Estimates, from a fitted model

# ML-estimated band gap [electron-volts]
MgS3Pt2 | 1.51
Tl0.8Tb1.2O3 | 2.48
Cs2TiI2Cl4 (Fm-3m) | 1.47
Dy2.95Al0.5La0.05SiS7 | 2.60
gallane | 5.73
Bi0.88Sr0.12FeO2.93 | 2.12
Gd0.25Er0.75N | 1.45
MoSe1.2O0.8 | 1.48
Zn0.12Cd2.88S2Cl2 | 2.95
GdAl3S6 | 2.89
LaMnN3 | 0.73
ordered KIn0.5Ga0.5Te2 | 1.65
SrTeSe2 | 1.06
CuIn0.12Al0.88Se2 | 2.37
Cd2Al2Te2Se3 | 2.36
Sr2CaMoO2.04S3.96 | 1.85
CsTa3S2O12 | 3.94
AgAs15 | 0.89
Cu1.99Zn1.03Sn0.99Se3.8S0.2 | 1.03
Sn0.2In0.8Bi2Te4 | 0.31
SrZnGeS4 | 3.44
CdS0.96O0.04 | 2.35
TmZn9Br3O9 | 3.54
BaPr2Mn0.32Cd0.68Se5 | 1.74
LaSbTe2O | 0.64
Mg2Ge0.49Si0.51 | 0.75
Cs6Be2Cd9S14 | 3.06
CuAl0.37Ga0.63O2 | 2.72
AgGaGeTe3.9S0.1 | 0.85
SrAg2GeO4 | 2.13
Li0.2Zn0.8Ge1.64Ga0.36N3 | 3.20
Cu0.95Rh0.05O | 1.36